Rough figures, taken from calculations and perturbed at random

{"compound": "monoclinic HfO2", "system": "F-Sc pair (FO–ScHf)", "method": "approximate HSE06", "remark": "at or just beyond a band edge in HSE06", "transition level ε(-1/-2) measured from the VBM [eV]": 5.26}
{"compound": "GaSb", "system": "Ga-vacancy pair (GaSb–VSb)", "method": "approximate HSE06", "remark": "Ga_Sb–v_Sb(0) may not be converged; Ga_Sb–v_Sb can rearrange into a lower defect; Ga_Sb(-1) may not be converged; v_Sb can rearrange into a lower defect", "pair binding energy (Ga_Sb′ + v_Sb^{•} → (Ga_Sb-v_Sb)^{×}, energy released on pairing) [eV]": 0.67}
{"compound": "quartz (SiO2)", "space_group": "P3221, #154", "system": "F-vacancy pair (FO–VO)", "method": "approximate HSE06", "transition level ε(0/-1) measured down from the CBM [eV]": 2.55}
{"compound": "wurtzite GaN", "space_group": "P63mc", "system": "Fe on Ga's site next to Mg on Ga's site", "method": "approximate HSE06", "pair binding energy (neutral pair from neutral constituents, energy released on pairing) [eV]": 0.74}
{"compound": "HfZrO4", "space_group": "Pc, #7", "system": "Ta-Y pair (TaHf–YHf), an ordered alloy", "method": "approximate HSE06", "remark": "some electrons of Ta_Hf–Y_Hf(-4) may be the host's own; some electrons of Ta_Hf(-3) may be the host's own", "pair binding energy (Ta_Hf′′′ + Y_Hf′ → (Ta_Hf-Y_Hf)′′′′, energy released on pairing) [eV]": -0.12}
{"compound": "4H-SiC", "system": "S-S pair (SC–SC)", "method": "approximate HSE06", "remark": "S_C–S_C(+4) may not be converged", "pair binding energy (S_C^{••} + S_C^{••} → (S_C-S_C)^{••••}, energy released on pairing) [eV]": -2.48}
{"compound": "α-Al2O3", "space_group": "R-3c", "system": "Mg on Al's site next to N on O's site", "method": "approximate HSE06", "pair binding energy (Mg_Al′ + N_O^{•••} → (Mg_Al-N_O)^{••}, energy released on pairing) [eV]": 1.69}
{"compound": "ZrO2", "space_group": "P21/c", "system": "Sn migration by the interstitial mechanism, monoclinic, charge 0", "method": "approximate HSE06", "migration energy barrier along the [1 0 1] direction [eV]": 2.14}
{"compound": "ZnO", "system": "F-Na pair (FO–NaZn)", "method": "approximate HSE06", "remark": "a level of Na_Zn may be missing", "pair binding energy (neutral pair from neutral constituents, energy released on pairing) [eV]": 3.28}
{"compound": "AlN", "system": "Be-Ge pair (BeAl–GeAl)", "method": "approximate HSE06", "pair binding energy (Fermi level at the valence band maximum, energy released on pairing) [eV]": 0.14}
{"compound": "HfSiO4", "space_group": "I41/amd, #141", "system": "migration of the Cu interstitial, zircon-type, charge state +1", "method": "approximate r2SCAN", "migration energy barrier along the [0 0 1] direction [eV]": 0.41}
{"compound": "Si", "system": "Ge-Na pair (Ge_Si–Na_i)", "method": "approximate HSE06", "pair binding energy (neutral pair from neutral constituents, energy released on pairing) [eV]": 0.24}
{"compound": "MgO", "system": "Ga-Li pair (GaMg–LiMg)", "method": "approximate HSE06", "pair binding energy (Fermi level in the middle of the gap, energy released on pairing) [eV]": 0.54}
{"compound": "cubic diamond (C)", "system": "As-N pair (AsC–NC)", "method": "approximate HSE06", "pair binding energy (As_C^{•} + N_C^{•} → (As_C-N_C)^{••}, energy released on pairing) [eV]": -0.65}
{"compound": "rutile (TiO2)", "system": "Al-Nb pair (AlTi–NbTi)", "method": "approximate HSE06", "remark": "sensitive to the host's soft mode", "transition level ε(+1/0) measured from the VBM [eV]": 0.34}
{"compound": "beta-Ga2O3", "space_group": "C2/m", "system": "Be on Ga's site next to F on O's site", "method": "approximate HSE06", "pair binding energy (Be_Ga^{×} + F_O^{•} → (Be_Ga-F_O)^{•}, energy released on pairing) [eV]": 0.57}
{"compound": "BeO", "space_group": "P63mc, #186", "system": "migration of the In interstitial, wurtzite, charge state +3", "method": "approximate r2SCAN", "remark": "In r2SCAN a form with the displaced host atom further from the guest, or the host further rearranged, lies up to 0.2 eV below the lowest compact form", "Em in the (0 0 1) plane [eV]": 2.48}
{"compound": "cubic Y2O3", "space_group": "Ia-3", "system": "F on O's site next to Ge on Y's site", "method": "approximate HSE06", "pair binding energy (F_O^{×} + Ge_Y′ → (F_O-Ge_Y)′, energy released on pairing) [eV]": 0.78}